Estimates from a network trained on simulations for materials that may not exist (not first-principles results)

crystal, space group, functional, ΔEf [eV per atom]
Mo₁₆Ni₃₁Ru, Fmm2, ML-r2SCAN meta-GGA, -0.03
CeZnTeO₆, P321, ML-r2SCAN meta-GGA, -2.07
PrPd₂As₂, P4/nmm, ML-r2SCAN meta-GGA, -0.96
Hf2Bi2C, R-3m, ML-vdW-DF-cx, -0.55
Sc₄BTeSe₂, I4/mcm, ML-r2SCAN+rVV10, -1.38
Ti2VC3, P-3m1, ML-r2SCAN meta-GGA, -0.83
C₂H₇MnO₈P, P2₁/c, ML-r2SCAN meta-GGA, -1.33
CsIr(SeO₄)₂, P-3, ML-HSE06 hybrid DFT, -0.86
HfZr₂Ta₂C₅N, I4mm, ML-r2SCAN meta-GGA, -0.93
NiRuGa₂, Fm-3m, ML-r2SCAN meta-GGA, -0.36
CdCa2(CN2)3, F222, ML-r2SCAN meta-GGA, -0.61
Al(NH₃)(NH₂)I₂, Pc, ML-r2SCAN+rVV10, -0.61
Er2ZrCu2, P-1, ML-r2SCAN meta-GGA, -0.15
VCoPd₆, Pm, ML-r2SCAN meta-GGA, -0.13
Pt5V5O14, P1, ML-r2SCAN+U, -1.68
Am₂Te₂Se, P-31c, ML-r2SCAN meta-GGA, -1.54